Surrogate-model predictions

ML-predicted r²SCAN+rVV10 predicts that rutile-type GeO2(100) covered by Pd(001) (remark: this method failed a lab check: a work of adhesion's change between two substrates) has an interfacial work of separation of 0.79 J/m².
ML-predicted r²SCAN+rVV10 gives the SrRuO3(010) [Pnma]/CaSnO3(010) [Pnma] interface (remark: this method failed a lab check: work of separation) an interfacial work of separation of 3.02 J/m².